Surrogate-model predictions

Task: estimate the ML-estimated HSE06 result for cadmium at a gallium site next to rhenium replacing a gallium atom in wurtzite GaN [P63mc].
Answer: binding energy (positive if they attract) (Fermi level at the valence band's top) 0.98 eV

Q: What does ML-predicted HSE06 give for La at a site normally held by Hf as a nearest neighbour of a single Na interstitial in baddeleyite-type HfO2?
A: The fixed-charge binding energy for La_Hf(-1) + Na_i(-1) → La_Hf–Na_i(-2) is 0.12 eV.

Q: What does estimated HSE06 give for P on O's site next to interstitial Ga in β-Ga2O3 (remark: shallow levels aren't counted)?
A: The transition level above valence band (+8/+6) is 0.78 eV.

Q: What does surrogate HSE06 give for interstitial Ni with F at an interstitial site as its nearest neighbour in 4H-SiC (remark: shallow levels aren't counted)?
A: The thermodynamic 0/-1 level above the valence band is 1.64 eV.

Task: estimate the ML-estimated r2SCAN result for Ta(i)^+4 in hexagonal La2O3.
Answer: migration barrier 1.78 eV

Task: estimate the ML-HSE06 result for an extra Ni atom between lattice sites directly beside a vacancy on the Si sublattice in silicon.
Answer: binding energy (positive if they attract) (v_Si(0) + Ni_i(0) → v_Si–Ni_i(0)) 1.33 eV

Q: What does surrogate HSE06 give for the P-on-N substitution adjacent to substitutional I on the O site in orthorhombic Si2N2O (remark: shallow levels aren't counted)?
A: The ε(+1/-1) above the valence band maximum is 4.64 eV.

Task: estimate the surrogate r2SCAN result for interstitial Ba, q = +2 in TiO2 (rutile).
Answer: migration barrier 1.83 eV

Q: What does ML-HSE06 give for a nearest-neighbor pair of an extra, interstitial Na atom and Zn substituting for Si in α-quartz SiO2?
A: The binding energy with pair and constituents neutral is 7.3 eV.

Task: estimate the surrogate HSE06 result for a Mn atom occupying an In site paired with Si in place of one P atom in zinc-blende InP (remark: shallow levels aren't counted).
Answer: transition level above valence band (-1/-2) 1.09 eV

Task: estimate the estimated HSE06 result for the nearest-neighbour pair of Ta substituting for Sn and Mo on the Sn sublattice in cassiterite (SnO2).
Answer: binding energy evaluated at the valence band's top -0.54 eV

Q: What does ML-HSE06 give for an extra, interstitial O atom beside F in place of one O atom in bixbyite In2O3?
A: The complex binding energy, F_O(+1) + O_i(+1) → F_O–O_i(+2) is -0.33 eV.

Task: estimate the surrogate HSE06 result for Cd at a site normally held by Zr with In on the Zr sublattice as its nearest neighbour in HfZrO4 [Pc] (an ordered alloy).
Answer: binding energy of the -3 complex -0.22 eV

Task: estimate the surrogate r2SCAN result for Be on the Ti site paired with a Ti vacancy in TiSi2 [Fddd] (C54).
Answer: rate-limiting migration barrier 3.21 eV

Task: estimate the ML-HSE06 result for the 0 state of vacancy-assisted C on P sites (with V_P) in GaP (zinc-blende).
Answer: migration barrier 2.69 eV

Task: estimate the ML-estimated HSE06 result for the nearest-neighbour configuration of In on the Al sublattice and Si substituting for Al in sapphire (Al2O3).
Answer: binding energy for In_Al(0) + Si_Al(+1) → In_Al–Si_Al(+1) 0.09 eV